Within ML-r2SCAN+rVV10, Mg–Se–S glass (11 at.% Mg, 85 at.% Se and 4 at.% S) (remark: a learned potential made the glass) is found to have a density of 4.05 g cm⁻³.